Surrogate-model predictions

[ML-predicted HSE06] rutile (titanium dioxide), native oxygen interstitial next to a carbon atom occupying a titanium lattice site: association energy (positive means attraction) for Fermi level in the middle of the gap = 0.72 eV
[ML-predicted HSE06] tetragonal SrTiO3 in I4/mcm, Ga on Sr's site next to Si on Sr's site: association energy (positive means attraction) for Fermi level at the host's own trapped hole's level = 0.31 eV